Output of a DFT surrogate

- Fe9Al in P4/mmm: ML-r2SCAN shear modulus 64 GPa
- Bi$_2$Ti in No. 58: ML-r2SCAN+rVV10 shear modulus 43.7 GPa
- SbAsO$_4$ in No. 15: ML-r2SCAN shear modulus 27.0 GPa
- Cu2GaAlTe2S2 in C2: ML-r2SCAN shear modulus 31.7 GPa